Estimated by a model fitted to DFT

rhombohedral perovskite LaAlO3, Al-on-La antisite next to Re incorporated on the Al sublattice
functional: estimated hybrid DFT (HSE06)
remark: shallow levels aren't counted
transition level above valence band (+4/+3): 1.98 eV

GaAs, As-on-Ga antisite next to an As vacancy
functional: ML-hybrid DFT (HSE06)
remark: shallow levels aren't counted
transition level above valence band (0/-1): 0.93 eV

anatase (TiO2), C incorporated on the O sublattice next to Li incorporated on the Ti sublattice
functional: estimated hybrid DFT (HSE06)
remark: shallow levels aren't counted
transition level above valence band (+1/-2): 3.64 eV

4H-SiC in P63mc, Ga on Si's site next to interstitial N
functional: ML-hybrid DFT (HSE06)
remark: shallow levels aren't counted
transition level above valence band (+1/0): 0.53 eV

AlN, As incorporated on the N sublattice next to interstitial N
functional: ML-hybrid DFT (HSE06)
remark: shallow levels aren't counted
transition level above valence band (+2/+1): 1.62 eV

h-BN, O incorporated on the N sublattice next to a Cr interstitial defect
functional: surrogate hybrid DFT (HSE06)
remark: shallow levels aren't counted
transition level above valence band (+3/+2): 0.23 eV

monoclinic ZrO2 in P21/c, interstitial Fe next to interstitial O
functional: surrogate hybrid DFT (HSE06)
remark: shallow levels aren't counted
transition level above valence band (+2/+1): 1.72 eV

tungstenite (WS2) in P6_3/mmc, Zn incorporated on the W sublattice next to a W vacancy
functional: ML-hybrid DFT (HSE06)
remark: shallow levels aren't counted
transition level above valence band (-2/-3): 1.23 eV

HfO2 in Pca2_1, Ti incorporated on the Hf sublattice next to a Ni interstitial defect
functional: ML-predicted hybrid DFT (HSE06)
remark: shallow levels aren't counted
transition level above valence band (+2/+1): 2.44 eV

cubic Sc2O3 in Ia-3, Mg on Sc's site next to Re on Sc's site
functional: ML-predicted hybrid DFT (HSE06)
remark: shallow levels aren't counted
transition level above valence band (+1/0): 3.39 eV

beta-Si3N4, Sc incorporated on the Si sublattice next to a Si-on-N antisite
functional: ML-estimated hybrid DFT (HSE06)
remark: shallow levels aren't counted
transition level above valence band (+2/+1): 1.77 eV

Si2N2O in Cmc2_1, As incorporated on the O sublattice next to an O vacancy
functional: ML-predicted hybrid DFT (HSE06)
remark: shallow levels aren't counted
transition level above valence band (-1/-2): 6.17 eV